* Mg3Sc7Ag7Te14S4 (space group No. 2): ML-HSE06 high-frequency relative permittivity 9.4
* Fm-3m Ag(111) on P4/mmm TiAlN2(001) [rock salt (100)]: ML-r²SCAN+rVV10 (remark: this method failed a lab check) ideal work of separation 1.71 J/m2